At the ML-DFT-r2SCAN level, NH4SmI4 (#13) shows a formation energy of -0.97 eV atom⁻¹.
At the ML-DFT-r2SCAN level, the Hf-Ta-Rh compound Hf6TaRh5 (#71) shows a predicted VBM–CBM gap of 0.00 eV.
According to ML-DFT-HSE06, the (101) surface of TlF3 (P21212) (from the bulk band edges) has an ionisation energy of 10.94 eV.
At the ML-DFT-r2SCAN level, SrZnHf2N4 (Cmcm) shows a formation energy of -1.41 eV atom⁻¹.